Values estimated by a neural network for known or invented materials (not calculations)

InAsSb (Sb content 12.5%)/AlGaSb (Al content 31.25%) (substrate: GaAs$_{0.125}$Sb$_{0.875}$(001))
functional: ML-HSE06 + SOC
remark: this method failed a lab check
electron barrier from the first layer into the second: 1.20 eV

MgSSe (Se content 56.25%)/In$_{0.625}$Ga$_{0.375}$As$_{0.25}$P$_{0.75}$ (substrate: Ge(110))
functional: ML-HSE06 + SOC
remark: this method failed a lab check
electron barrier from the first layer into the second: -0.54 eV

InGaP (In content 50%)/AlGaAs (Al content 68.75%) (substrate: GaAs(001))
functional: ML-HSE06 + SOC
remark: this method failed a lab check
electron barrier from the first layer into the second: 0.11 eV

aluminum phosphide/AlAsP (P content 81.25%) (substrate: In$_{0.625}$Ga$_{0.375}$P(001))
functional: ML-HSE06 + SOC
remark: this method failed a lab check
electron barrier from the first layer into the second: 0.06 eV

In$_{0.3125}$Al$_{0.6875}$As$_{0.5}$P$_{0.5}$/InAlP (In content 25%) (substrate: InP(001))
functional: ML-HSE06 + SOC
remark: this method failed a lab check
electron barrier from the first layer into the second: -0.18 eV

HgMgSe (Hg content 6.25%)/Al$_{0.4375}$Ga$_{0.5625}$P$_{0.1875}$Sb$_{0.8125}$ (substrate: InP(001))
functional: ML-HSE06 + SOC
remark: this method failed a lab check
electron barrier from the first layer into the second: 0.30 eV

InGaAs (In content 6.25%)/Al$_{0.375}$Ga$_{0.625}$As$_{0.75}$P$_{0.25}$ (substrate: Ge(110))
functional: ML-HSE06 + SOC
remark: this method failed a lab check
electron barrier from the first layer into the second: 0.40 eV

In$_{0.3125}$Al$_{0.6875}$As$_{0.1875}$P$_{0.8125}$/InGaAs (In content 6.25%) (substrate: GaAs(110))
functional: ML-HSE06 + SOC
remark: this method failed a lab check
electron barrier from the first layer into the second: -0.14 eV

ZnMgSe (Zn content 75%)/germanium (substrate: GaAs(001))
functional: ML-HSE06 + SOC
remark: this method failed a lab check
electron barrier from the first layer into the second: -0.11 eV

GaAsP (P content 6.25%)/indium phosphide (substrate: GaAs(001))
functional: ML-HSE06 + SOC
remark: this method failed a lab check
electron barrier from the first layer into the second: -0.17 eV

In$_{0.1875}$Al$_{0.125}$Ga$_{0.6875}$As/MgSSe (Se content 75%) (substrate: GaAs(110))
functional: ML-HSE06 + SOC
remark: this method failed a lab check
electron barrier from the first layer into the second: 0.40 eV

In$_{0.3125}$Ga$_{0.6875}$As$_{0.1875}$Sb$_{0.8125}$/Zn$_{0.375}$Mg$_{0.625}$S$_{0.4375}$Se$_{0.5625}$ (substrate: InAs(001))
functional: ML-HSE06 + SOC
remark: this method failed a lab check
electron barrier from the first layer into the second: 0.40 eV